Machine-learning estimates, not calculations

ML-DFT-HSE06 gives the Liᵢ–Cd_Si complex in alpha-quartz silica a pair binding energy for Fermi level at the conduction band minimum (energy released on pairing) of 0.7 eV.
ML-estimated DFT-HSE06 predicts that Sb migration by the interstitial mechanism in Sc2O3 (Ia-3) (bixbyite, charge -1) has a migration barrier of 1.21 eV.
ML-DFT-HSE06 gives the In_Hf–C_O complex in hafnon (hafnium silicate) a pair binding energy for C_O⁰ + In_Hf⁻ -> (C_O-In_Hf)⁻ (energy released on pairing) of 0.31 eV.
surrogate DFT-HSE06 gives P migration by the interstitial mechanism in TiO2 (P42/mnm) (rutile, charge +1) a migration barrier of 0.99 eV.
ML-estimated DFT-HSE06 predicts that the Oᵢ–Niᵢ complex in α-aluminum oxide (R-3c, rhombohedral) has a pair binding energy for Niᵢ⁺ + Oᵢ⁰ -> (Niᵢ-Oᵢ)⁺ (energy released on pairing) of 0.72 eV.
surrogate DFT-HSE06 gives the Be_Hf–Ba_Hf complex in monoclinic hafnia (P2₁/c, monoclinic) a pair binding energy for Ba_Hf⁰ + Be_Hf²⁻ -> (Ba_Hf-Be_Hf)²⁻ (energy released on pairing) of 2.5 eV.
ML-predicted DFT-HSE06 predicts that Se on Si's site next to interstitial Fe in 4H-SiC (P63mc) (remark: shallow levels aren't counted) has a triple donor level (2+/3+) above Ev of 0.71 eV.
ML-DFT-HSE06 gives the Crᵢ–F_Te complex in zinc-blende cadmium telluride (F-43m, cubic) (remark: shallow levels aren't counted) an acceptor ionization energy (-/0) of 1.37 eV.
surrogate DFT-HSE06 gives the Crᵢ–V_Si complex in diamond cubic silicon a pair binding energy for neutral pair from neutral constituents (energy released on pairing) of 2.87 eV.
ML-predicted DFT-HSE06 predicts that the Zn_O–Li_Zn complex in zincite (zinc oxide) (remark: shallow levels aren't counted) has a transition level (3+/4+) above Ev of 0.24 eV.
estimated DFT-r2SCAN gives interstitial cadmium diffusion in β-gallium(III) oxide (2+ charge state) a migration barrier of 0.6 eV.
ML-DFT-HSE06 gives La on Zr's site next to a vacancy of Zr in HfZrO4 (Pc) (an ordered alloy) (remark: shallow levels aren't counted) a triple acceptor level (3-/2-) above Ev of 1.88 eV.
estimated DFT-HSE06 gives the Oᵢ–Oᵢ complex in diamond-cubic germanium (Fd-3m, cubic) a pair binding energy for Fermi level in the middle of the gap (energy released on pairing) of 0.6 eV.
surrogate DFT-HSE06 predicts that La on Mo's site next to Na on Mo's site in 2H-MoS2 (P63/mmc) has a pair binding energy for Fermi level at the valence band maximum (energy released on pairing) of 1.91 eV.
ML-predicted DFT-r2SCAN gives interstitial ruthenium diffusion in tetragonal zirconium dioxide (2+ charge state) a migration barrier of 2.89 eV.
surrogate DFT-HSE06 gives the Coᵢ–W_In complex in bixbyite indium(III) oxide (Ia-3, cubic) a pair binding energy for W_In³⁺ + Coᵢ²⁺ -> (W_In-Coᵢ)⁵⁺ (energy released on pairing) of -2.02 eV.